Output of a DFT surrogate for possibly hypothetical materials

[ML-r2SCAN] NiPt3Al in Cmcm: formation energy per atom including spin-orbit coupling = -0.56 eV per atom